Estimates, from a fitted model

ML-estimated formation enthalpy [eV per atom]:
CNp -0.32
PuNaCs2I6 -1.62
RaCl2 -2.93
NiU -0.20
ThHo2 -0.06
Pd6V3Mn2U3 -0.35
UZnO4 -2.77
Th2SN2 -2.27
NpCa4O5 -3.26
Be2PuSe4 -1.25